{"compound": "AgCu2AsS4", "space_group": "I-4, no. 82", "method": "ML-r2SCAN+rVV10", "bulk modulus [GPa]": 78}
{"compound": "Hf4CN3", "space_group": "P3m1", "method": "ML-r²SCAN", "bulk modulus [GPa]": 266}